Estimated by a model fitted to DFT

Ba<sub>2</sub>In<sub>2</sub>O<sub>5</sub>(100) [Ima2] with a C(0001) [P6<sub>3</sub>/mmc] overlayer was studied in ML-estimated r²SCAN+rVV10 (remark: this method failed a lab check: work of separation), where its work of separation equals 0.28 J/m2.
Mg<sub>2</sub>Ge(110) [Fm-3m] with an Ir<sub>3</sub>Ge<sub>7</sub>(110) [Im-3m] overlayer was studied in ML-estimated r²SCAN+rVV10 (remark: this method failed a lab check: work of separation), where its work of separation equals 1.87 J/m2.
Al<sub>2</sub>O<sub>3</sub>(0001) [R-3c] with a CuAu(110) [P4/mmm] overlayer was studied in ML-estimated r²SCAN+rVV10 (remark: this method failed a lab check: work of separation), where its work of separation equals 1.11 J/m2.
Fm-3m Rh(100) on R3m MoS2(0001) was studied in ML-estimated r²SCAN+rVV10 (remark: this method failed a lab check: work of separation), where its work of separation equals 1.99 J/m2.
SrHg(100) [Pm-3m] with a Nb<sub>2</sub>C(100) [Pnma] overlayer was studied in ML-estimated r²SCAN+rVV10, where its work of separation equals 2.21 J/m2.
Pnma LaLuO3(001) on Pm-3m CsBr(110) was studied in ML-estimated r²SCAN+rVV10, where its work of separation equals 0.71 J/m2.
I4/mcm TiSb2(101) on I4/mmm Mn2Au(001) was studied in ML-estimated r²SCAN+rVV10, where its work of separation equals 2.41 J/m2.
YbIn(110) [Pm-3m] with a La(0001) [P6<sub>3</sub>/mmc] overlayer was studied in ML-estimated r²SCAN+rVV10, where its work of separation equals 1.82 J/m2.
Within ML-estimated r²SCAN+rVV10, MnIr(110) [P4/mmm] with an YZn(110) [Pm-3m] overlayer is found to have a work of separation of 3.58 J/m2.
Within ML-estimated r²SCAN+rVV10, Au(001) bonded to calcite-structured MgCO<sub>3</sub>(10−14) (remark: this method failed a lab check: a work of adhesion's change between two substrates) is found to have a work of separation of 0.45 J/m2.
ZrSe<sub>2</sub>(0001) [P-3m1] with a Hf<sub>3</sub>AlN(001) [Cmcm] overlayer was studied in ML-estimated r²SCAN+rVV10 (remark: this method failed a lab check: work of separation), where its work of separation equals 1.58 J/m2.
LaOF(101) [P4/nmm] with a Cd(0001) [P6<sub>3</sub>/mmc] overlayer was studied in ML-estimated r²SCAN+rVV10 (remark: this method failed a lab check: work of separation), where its work of separation equals 0.47 J/m2.